Rough figures, taken from calculations and perturbed at random

Crystal, Symmetry, Case, Method, Migration barrier (in all three dimensions) [eV]
rhombohedral Al2O3, "R-3c, no. 167", "interstitial P (P(i)) diffusion, corundum, charge state -1", approximate HSE, 1.35